These calculated values have been blurred a little, so none is exact

alpha-Al2O3 (space group R-3c), C on Al's site next to Ti on Al's site by approximate HSE06 (remark: C_Al–Ti_Al(0) has rearranged away from the named sites; C_Al–Ti_Al(-1) has rearranged away from the named sites) -> acceptor level (0/−1) below Ec 2.74 eV